Estimated by a model fitted to DFT

Calculations on the nearest-neighbour configuration of Cd at a site normally held by Hf and the Si-on-Hf substitution in monoclinic HfO2 [P21/c] with ML-estimated HSE06 yield a binding energy (positive if they attract) (Cd_Hf(-2) + Si_Hf(-2) → Cd_Hf–Si_Hf(-4)) of -0.28 eV.
Calculations on a nearest-neighbor pair of a V_As vacancy and Mg on the Al site in zinc-blende AlAs with estimated HSE06 yield a binding energy (positive if they attract) (Mg_Al(-1) + v_As(+3) → Mg_Al–v_As(+2)) of 1.47 eV.
With surrogate r2SCAN, we obtain for Pt_i with charge 0 in ZnSe [F-43m] (zinc-blende) a rate-limiting migration barrier of 0.66 eV.
Calculations on a complex of Sb substituting for C and the Cl interstitial at nearest-neighbour separation in 4H-SiC [P63mc] with ML-HSE06 (remark: shallow levels aren't counted) yield an energy of the +2/0 transition above the valence band top of 1.89 eV.
Calculations on Ti on Hf's site next to interstitial Be in HfZrO4 [Pc] (an ordered alloy) with ML-estimated HSE06 (remark: shallow levels aren't counted) yield a ε(+1/0) referenced to the valence band edge of 4.58 eV.
With surrogate HSE06, we obtain for a Ti_Si substitution paired with an extra, interstitial Mn atom in hafnon, HfSiO4 a binding energy with pair and constituents neutral of 0.88 eV.
Calculations on F on the O site next to a Be_i interstitial in α-Al2O3 with ML-estimated HSE06 yield a pair binding energy at total charge +3 of -0.8 eV.
With ML-estimated HSE06, we obtain for the Si interstitial in the first coordination shell of one Bi atom in place of a host Ge atom in zinc-blende SiGe (an ordered alloy) a fixed-charge binding energy for Bi_Ge(+1) + Si_i(0) → Bi_Ge–Si_i(+1) of 0.09 eV.
Calculations on the nearest-neighbour configuration of an extra N atom between lattice sites and Si substituting for Ga in beta-Ga2O3 [C2/m] with surrogate HSE06 (remark: shallow levels aren't counted) yield a E_C − ε(+1/0) of 1.91 eV.
Calculations on Nb at a site normally held by W paired with B on the W sublattice at nearest-neighbour distance in bulk 2H-WS2 with ML-estimated HSE06 (remark: shallow levels aren't counted) yield a position of the -1/-2 level above the VBM of 0.73 eV.
Calculations on substitutional Mg on the Ti sublattice beside an I_O substitution in tetragonal SrTiO3 [I4/mcm] with estimated HSE06 yield an association energy for I_O(+1) + Mg_Ti(0) → I_O–Mg_Ti(+1) of 0.95 eV.
With ML-r2SCAN, we obtain for the Pt interstitial, q = +4 in In2O3 (bixbyite) a migration barrier of 1.65 eV.
With surrogate HSE06, we obtain for a complex of a Hf atom occupying a Si site and Zn on the Si site in diamond cubic Si a complex binding energy with E_F at the conduction band's bottom of 0.28 eV.
Calculations on Mn interstitial in charge state +3 in GaAs [F-43m] (zinc-blende) with estimated HSE06 yield a rate-limiting migration barrier of 0.89 eV.
Calculations on the +1 state of Bi in interstitial configuration in litharge-type SnO with estimated HSE06 yield an activation energy for migration of 0.76 eV.
With estimated HSE06, we obtain for the Cd_Si-Li_Zr pair in zircon-type ZrSiO4 a E_B (neutral) of 1.6 eV.
With ML-HSE06, we obtain for Ag on the Mo sublattice directly beside the Nb_Mo substitutional defect in molybdenite (MoS2) [P63/mmc] (remark: shallow levels aren't counted) a ε(0/-1) above the valence band maximum of 0.22 eV.
With ML-predicted HSE06, we obtain for Ga substituting for Si as a nearest neighbour of one Cr atom in an interstitial position in α-quartz SiO2 (remark: shallow levels aren't counted) a transition level above valence band (0/-1) of 5.91 eV.
Calculations on the nearest-neighbour pair of an extra Cu atom between lattice sites and substitutional Li on the Ti site in rutile TiO2 with ML-predicted HSE06 yield an energy gain upon Li_Ti(-1) + Cu_i(+2) → Li_Ti–Cu_i(+1) of 0.72 eV.
Calculations on the +3 state of Au_i in YF3 (orthorhombic) with ML-predicted r2SCAN yield a long-range migration barrier of 1.98 eV.
With ML-HSE06, we obtain for substitutional oxygen on the nitrogen sublattice next to phosphorus at a gallium site in wurtzite GaN a binding energy (positive if they attract) (Fermi level at the valence band's top) of -1.45 eV.
With ML-HSE06, we obtain for an Al atom occupying a Mg site paired with Se in place of one O atom in rock-salt MgO a binding energy (positive if they attract) (Al_Mg(+1) + Se_O(+1) → Al_Mg–Se_O(+2)) of -0.23 eV.
Calculations on La on Si's site next to interstitial Si in β-Si3N4 with ML-HSE06 yield a neutral complex dissociation energy of 3.65 eV.
With ML-estimated HSE06, we obtain for a S atom occupying an O site next to substitutional Ta on the Zr sublattice in monoclinic ZrO2 [P21/c] a binding energy of the +5 complex of -0.61 eV.